Output of a DFT surrogate (not first-principles results).

When amorphous SiO2/HfO2 with an oxide layer of 75% Mo and 25% Ge is calculated with ML-DFT-r2SCAN (remark: a learned potential made the glass; this method failed a lab check; the HfO2 is largely crystalline), the threshold shift is -0.200 V.
When Pt (110)/monolayer GaS is calculated with ML-r²SCAN+rVV10, the unrelaxed work of separation is 1.27 J/m².
When amorphous Ga13Ge19Se52Te16 is calculated with ML-r²SCAN+D3 (remark: a learned potential made the glass), the formation energy is -0.24 eV/atom.
When intermetallic Cu4InGa in No. 12 is calculated with ML-DFT-r2SCAN, the shear modulus is 39.9 GPa.